All results below come from a machine-learned surrogate that estimates what the named method would give; none is a calculation or measurement. Some random noise has been added.

The surrogate HSE06 functional places the binding energy (separated minus paired, all defects neutral) for a complex of O at an interstitial site and Nb at a site normally held by Be at nearest-neighbour separation in BeO at about 5.58 eV.
For a system consisting of the Mo3P/Si(111) interface with a substitutional S atom (remark: an idealized interface), the surrogate r2SCAN solute segregation energy (energy with the dopant at its preferred interface site less that with it in the semiconductor) is -2.60 eV.
Evaluating the binding energy (separated minus paired, all defects neutral) for a single Hf interstitial with a single Zr atom replacing Ge as its nearest neighbour in SiGe (F-43m) with surrogate HSE06 gives 1.70 eV.
Surrogate HSE06 puts the complex binding energy (sum of the two neutral formation energies minus that of the neutral pair) for Te occupying one O site immediately neighbouring the Ni interstitial in TiO2 (I41/amd) at 0.0 eV.
At the surrogate HSE06 level, the defect-defect binding energy for As at a site normally held by Mo next to the Sn-on-Mo substitution in monolayer MoS2 (remark: all defects neutral) is 1.2 eV.
For Rh(111) on OsO2(101) (rutile structure) with 13.3 N atoms per square nanometre trapped beneath the film (remark: this method has passed no lab check, and failed one on pairs that react), we find the surrogate r2SCAN+rVV10 relaxed work of separation (impurity left on the energetically preferred surface) to be about 0.7 J/m2.
Modelling one Sb atom in place of a host Ge atom adjacent to a substitutional Y atom in germanium with surrogate HSE06, one finds that the binding energy (cost of moving the two defects far apart, all species neutral) is 1.5 eV.
Going by surrogate r2SCAN, the segregation energy (best interface site versus semiconductor bulk, negative values favour pile-up) for substitutional Mg on the Si site at the buried interface of PtGe-covered Si(001) (remark: an idealized interface) should be -1.6 eV.
